Estimated by a model fitted to DFT

Crystal, Space group, Case, Theory, Remark, Transition level above valence band (+1/-1) [eV]
3C-SiC, F-43m, Sn on Si's site next to interstitial H, ML-HSE06, shallow levels aren't counted, 1.78